Estimates for ideal, clean interfaces

Crystal	Method	Remark	Work of separation per unit area [J/m²]
hexagonal Co(0001) on an orthorhombic YSi(010) substrate	surrogate r2SCAN+rVV10	-	2.4
hexagonal Cd(0001) on a cubic NaCl(100) substrate	surrogate r2SCAN+rVV10	this method failed a lab check: work of separation	0.3